Compound & Space group & Theory & Average electron effective mass [m₀] \\
\hline
Sr2LiMgBe3ReO10 & I4/m & ML-DFT-r2SCAN & 2.22 \\
Ag2GeIn2Te6 & No. 9 & ML-HSE06 with spin-orbit coupling where it matters, over all directions & 0.223 \\
BrGdO3Ra2 & No. 2 & ML-DFT-r2SCAN & 0.44 \\
K3Zn2CoF9 (potassium zinc cobalt fluoride) & No. 164 & ML-DFT-r2SCAN & 8.4 \\
Li8Mg3Al2O12 (lithium magnesium aluminum oxide) & No. 2 & ML-HSE06 with spin-orbit coupling where it matters, over all directions & 1.71 \\
AlClO6V2 & No. 15 & ML-DFT-r2SCAN & 4.4 \\
Ba(NH3)2Se2 & P-1 & ML-r2SCAN+rVV10 & 0.49 \\
Lu3Y5O12 (lutetium yttrium oxide) & No. 1 & ML-DFT-r2SCAN & 0.53 \\
CsYI4 (cesium yttrium iodide) & No. 12 & ML-r2SCAN+rVV10 & 1.20 \\
CaFe2CuAs2O10 & P21/c & ML-r2SCAN+U & 18.6 \\
BaGaAs & P3m1 & ML-r2SCAN+rVV10 & 0.35 \\
Tl2TcF6 (thallium technetium fluoride) & No. 164 & ML-DFT-r2SCAN & 25.6 \\
Ba3Nb2CdO9 (barium niobium cadmium oxide) & No. 165 & ML-DFT-r2SCAN & 1.72 \\
Mg2VWO6 (magnesium vanadium tungsten oxide) & No. 14 & ML-r2SCAN+U & 2.19 \\
Cr2OSe4Si & No. 4 & ML-r2SCAN+rVV10 & 1.48 \\
Al8As7P & No. 53 & ML-r2SCAN+rVV10 & 0.35 \\
Hg2PbCl6 & R-3 & ML-r2SCAN+rVV10 & 0.69 \\
Cl4F2Rb2Th & No. 15 & ML-r2SCAN+rVV10 & 14.8 \\
Na10Se4S & I4/m & ML-r2SCAN+rVV10 & 0.28 \\
Zr7TiMo16O64 (zirconium titanium molybdenum oxide) & No. 12 & ML-DFT-r2SCAN & 1.74 \\
C32Si31Ti & No. 63 & ML-r2SCAN+rVV10 & 0.48 \\
Rb3NaBr4 (rubidium sodium bromide) & No. 65 & ML-r2SCAN+rVV10 & 0.37 \\
Na2SeSiTe2 & No. 36 & ML-HSE06 with spin-orbit coupling where it matters, over all directions & 0.63 \\
C14H18Cl2HgN2 & No. 2 & ML-r2SCAN+rVV10 & 3.9 \\